Estimates, from a fitted model

For each compound: ML-estimated polycrystalline bulk modulus [GPa]; ML-estimated formation enthalpy [eV/atom]
silver hydride: 55, 0.19
NiBi2TiO6: 104, -1.87
InTa2: 157, -0.04
Ti2AlC0.55N0.45: 154, -0.96
VSbBa: 40.6, -0.68
ZrTaFe: 161, -0.20
Ti8Si41: 121, -0.25
NbMn2Se2ClO8: 50, -1.75
N6Zn: 19.2, 0.52
Ta3Rh: 245, -0.34
LuMgAu2: 102, -0.75
P4N3Br11: 10.0, -0.43
B0.67C0.12N0.88: 85, -0.93
PdYO2: 146, -2.53
KAl3Cr2O8(ORb)6: 42.5, -2.37
Ta3Cu4: 175, 0.01